At the ML-r2SCAN+rVV10 level, Bi5Sb4Te (space group I4/m) shows an isochoric specific heat capacity (298 K) of 0.149 J/g·K. According to ML-r2SCAN+U, CoIn2HfO6 (space group R3) has an isochoric specific heat capacity (298 K) of 0.352 J/g·K. According to ML-r2SCAN+rVV10, Ca5As3F (space group I4/mcm) has an isochoric specific heat capacity (298 K) of 0.468 J/g·K. According to ML-r2SCAN+U, CaMn2Pb2W2O12 (space group R-3) has an isochoric specific heat capacity (298 K) of 0.330 J/g·K. According to ML-r2SCAN+U, NiPtF6 (space group R-3) has an isochoric specific heat capacity (298 K) of 0.432 J/g·K. According to ML-DFT-r2SCAN, KLiGa3Cu3F22 (space group P3121) has an isochoric specific heat capacity (298 K) of 0.722 J/g·K. According to ML-r2SCAN+rVV10, Ba2GeTe2S2 (space group P21/m) has an isochoric specific heat capacity (298 K) of 0.250 J/g·K. According to ML-r2SCAN+rVV10, MnAs2O6 (space group P1) has an isochoric specific heat capacity (298 K) of 0.530 J/g·K. According to ML-DFT-r2SCAN, Sr5V3O13 (space group P63/m) has an isochoric specific heat capacity (298 K) of 0.513 J/g·K. According to ML-DFT-r2SCAN, Rb2HAsO4·2H2O (space group P21/c) has an isochoric specific heat capacity (298 K) of 0.589 J/g·K. According to ML-DFT-r2SCAN, CuSc2B4O10 (space group P21/c) has an isochoric specific heat capacity (298 K) of 0.688 J/g·K. According to ML-r2SCAN+rVV10, LiGa3As2Te2 (space group P-4m2) has an isochoric specific heat capacity (298 K) of 0.296 J/g·K.